Within ML-r²SCAN+rVV10 with HSE06 band edges, monolayer α-In2Se3 (octahedral In down) on Ti(10-11) (remark: this method failed a lab check) is found to have an E_c − E_F at the interface of 0.1 eV.

Within ML-r²SCAN+rVV10 with HSE06 band edges, 1L MoS2 in contact with Ti3C2Cl2 (remark: this method failed a lab check) is found to have an E_c − E_F at the interface of 0.5 eV.

1L arsenene in contact with Ru(11-20) was studied in ML-r²SCAN+rVV10 with HSE06 band edges (remark: this method failed a lab check), where its E_c − E_F at the interface equals 1.1 eV.

1L GeS in contact with Co(10-10) was studied in ML-r²SCAN+rVV10 with HSE06 band edges (remark: this method failed a lab check), where its E_c − E_F at the interface equals 0.8 eV.

Within ML-r²SCAN+rVV10 with HSE06 band edges, monolayer TiS3 on Rh(100) (remark: this method failed a lab check) is found to have an E_c − E_F at the interface of 0.1 eV.

monolayer SnO on RhTe2 was studied in ML-r²SCAN+rVV10 with HSE06 band edges (remark: this method failed a lab check), where its E_c − E_F at the interface equals 2.2 eV.

Within ML-r²SCAN+rVV10 with HSE06 band edges, 1L WSSe (Se side down) in contact with RhTe2 (remark: this method failed a lab check) is found to have an E_c − E_F at the interface of 1.5 eV.

1L ZrS2 in contact with TiC(100) was studied in ML-r²SCAN+rVV10 with HSE06 band edges (remark: this method failed a lab check), where its E_c − E_F at the interface equals 0.3 eV.

Within ML-r²SCAN+rVV10 with HSE06 band edges, monolayer Sb2Te3 on IrTe2 (remark: this method failed a lab check) is found to have an E_c − E_F at the interface of 0.2 eV.

Within ML-r²SCAN+rVV10 with HSE06 band edges, 1L ZrS3 in contact with Mo(110) (remark: this method failed a lab check) is found to have an E_c − E_F at the interface of 0.0 eV.

1L WSSe (S side down) in contact with Pd(111) was studied in ML-r²SCAN+rVV10 with HSE06 band edges (remark: this method failed a lab check), where its E_c − E_F at the interface equals 0.9 eV.

1L MoS2 in contact with Cu(100) was studied in ML-r²SCAN+rVV10 with HSE06 band edges (remark: this method failed a lab check), where its E_c − E_F at the interface equals 0.6 eV.

1L BiOBr in contact with Ta(111) was studied in ML-r²SCAN+rVV10 with HSE06 band edges (remark: this method failed a lab check), where its E_c − E_F at the interface equals -0.7 eV.

1L Sb2Te3 in contact with NbC(100) was studied in ML-r²SCAN+rVV10 with HSE06 band edges (remark: this method failed a lab check), where its E_c − E_F at the interface equals -0.4 eV.

Within ML-r²SCAN+rVV10 with HSE06 band edges, 1L Bi2Te3 in contact with Sn(100) (remark: this method failed a lab check) is found to have an E_c − E_F at the interface of -0.6 eV.

1L α-In2Se3 (tetrahedral In down) in contact with Hf(0001) was studied in ML-r²SCAN+rVV10 with HSE06 band edges (remark: this method failed a lab check), where its E_c − E_F at the interface equals 0.6 eV.